Estimated by a model fitted to DFT

When N substituting for O next to Be substituting for Si (N_O–Be_Si) in low quartz (SiO2) is calculated with ML-estimated HSE06 (remark: shallow levels aren't counted), the transition level above valence band (0/-1) is 3.15 eV.
We ran ML-HSE06 on the Fe interstitial next to Ti substituting for Ga (Fe_i–Ti_Ga) in GaAs and found that its binding energy (positive if they attract) (Ti_Ga(0) + Fe_i(0) → Ti_Ga–Fe_i(0)) is 0.24 eV.
When La migration by the vacancy mechanism in BeO in P63mc (wurtzite, on Be's site, paired with a vacancy of Be, charge -1) is calculated with ML-estimated r2SCAN, the migration barrier is 3.24 eV.
We ran estimated r2SCAN on V_Si-mediated Fe_Si diffusion in Si (doubly positive) and found that its migration barrier is 1.5 eV.
We ran ML-predicted HSE06 on La on W's site next to N on S's site in 2H-WS2 in P63/mmc (remark: shallow levels aren't counted) and found that its transition level above valence band (-1/-2) is 0.95 eV.
When the Ni interstitial next to Li substituting for Ga (Ni_i–Li_Ga) in β-Ga2O3 in C2/m, no. 12 is calculated with estimated HSE06, the binding energy (positive if they attract) (Li_Ga(0) + Ni_i(+2) → Li_Ga–Ni_i(+2)) is 1.48 eV.
We ran estimated HSE06 on the Cr interstitial next to Fe substituting for Hf (Cr_i–Fe_Hf) in monoclinic HfO2 in P21/c, no. 14 and found that its binding energy (positive if they attract) (Fermi level at mid-gap) is 1.5 eV.
We ran ML-estimated HSE06 on an O-site vacancy next to C substituting for O (V_O–C_O) in cubic Cu2O in Pn-3m, no. 224 (remark: shallow levels aren't counted) and found that its transition level above valence band (-1/-2) is 1.8 eV.
When the vanadium interstitial next to Sr substituting for Al in AlN is calculated with ML-predicted HSE06, the binding energy (positive if they attract) (Fermi level at the conduction band's bottom) is 0.34 eV.
When the Li interstitial next to O on the N site (Li_i–O_N) in sinoite (Si2N2O) is calculated with surrogate HSE06, the binding energy (positive if they attract) (O_N(+1) + Li_i(+1) → O_N–Li_i(+2)) is -1.15 eV.
We ran ML-predicted HSE06 on La on Al's site next to Sn on Al's site in theta-Al2O3 in C2/m and found that its binding energy (positive if they attract) (La_Al(0) + Sn_Al(-1) → La_Al–Sn_Al(-1)) is 0.33 eV.
We ran estimated r2SCAN on Te migration by the vacancy mechanism in GeO2 in P3121 (α-quartz, on O's site, paired with a vacancy of O, charge 0) and found that its migration barrier is 3.57 eV.
When Y substituting for In next to Sn substituting for In (Y_In–Sn_In) in c-In2O3 is calculated with surrogate HSE06, the binding energy (positive if they attract) (between neutral defects) is 0.02 eV.
We ran ML-predicted r2SCAN on Zr migration by the interstitial mechanism in ZnS in F-43m (zinc-blende, charge +2) and found that its migration barrier is 1.22 eV.
When the N interstitial next to B substituting for C (N_i–B_C) in 3C-SiC is calculated with ML-HSE06, the binding energy (positive if they attract) (B_C(+1) + N_i(+1) → B_C–N_i(+2)) is 3.18 eV.
We ran ML-predicted HSE06 on a S-site vacancy next to Mg substituting for Mo (V_S–Mg_Mo) in 2H-MoS2 in P63/mmc, no. 194 (remark: shallow levels aren't counted) and found that its transition level below conduction band (-2/-3) is 0.19 eV.
We ran estimated HSE06 on Mn on Zr's site next to N on O's site in HfZrO4 in Pc (an ordered alloy) and found that its binding energy (positive if they attract) (between neutral defects) is 1.03 eV.
When the N interstitial next to Mg substituting for Zn (N_i–Mg_Zn) in ZnO is calculated with ML-HSE06, the binding energy (positive if they attract) (Mg_Zn(0) + N_i(0) → Mg_Zn–N_i(0)) is 0.24 eV.
We ran estimated HSE06 on a N-site vacancy next to Hf substituting for Ga (V_N–Hf_Ga) in GaN (remark: shallow levels aren't counted) and found that its transition level above valence band (+1/0) is 2.41 eV.
We ran estimated HSE06 on P substituting for Sn next to Mg substituting for Sn (P_Sn–Mg_Sn) in α-SnO in P4/nmm, no. 129 and found that its binding energy (positive if they attract) (between neutral defects) is 0.38 eV.
When V_N-mediated Cu_N diffusion in WC-type TaN is calculated with ML-r2SCAN, the migration barrier is 4.82 eV.
When W substituting for Ti next to Ga substituting for Ti (W_Ti–Ga_Ti) in tetragonal SrTiO3 is calculated with ML-predicted HSE06, the binding energy (positive if they attract) (between neutral defects) is 2.95 eV.
We ran ML-predicted r2SCAN on W_i diffusion in GaP (net charge +6) and found that its migration barrier is 2.31 eV.
We ran ML-estimated r2SCAN on V_Ti-mediated Re_Ti diffusion in C54 TiSi2 and found that its migration barrier is 4.79 eV.
We ran estimated r2SCAN on Ru_i diffusion in monoclinic ZrO2 (triply positive) and found that its migration barrier is 3.19 eV.
We ran estimated HSE06 on Bi_i diffusion in ordered zinc-blende In0.5Ga0.5As (singly positive) and found that its migration barrier is 0.83 eV.
When interstitial vanadium diffusion in β-Si3N4 (net charge 0) is calculated with surrogate r2SCAN, the migration barrier is 0.77 eV.
We ran ML-r2SCAN on Ti migration by the interstitial mechanism in CdTe in F-43m (zinc-blende, charge +3) and found that its migration barrier is 1.12 eV.
When Zr substituting for Mg next to Sc substituting for Mg (Zr_Mg–Sc_Mg) in MgO is calculated with ML-estimated HSE06 (remark: shallow levels aren't counted), the transition level above valence band (0/-1) is 6.41 eV.
We ran surrogate HSE06 on Mg substituting for Ga next to Ba substituting for Ga (Mg_Ga–Ba_Ga) in monoclinic InGaZnO4 in P2/m, no. 10 (an ordered alloy) and found that its binding energy (positive if they attract) (Ba_Ga(+1) + Mg_Ga(+1) → Ba_Ga–Mg_Ga(+2)) is 0.53 eV.
We ran ML-predicted HSE06 on Fe migration by the vacancy mechanism in Ge in Fd-3m (diamond-cubic, on Ge's site, paired with a vacancy of Ge, charge +1) and found that its migration barrier is 0.95 eV.
When I on P's site next to Si on In's site in zinc-blende InP in F-43m is calculated with ML-HSE06, the binding energy (positive if they attract) (I_P(+2) + Si_In(+1) → I_P–Si_In(+3)) is -0.73 eV.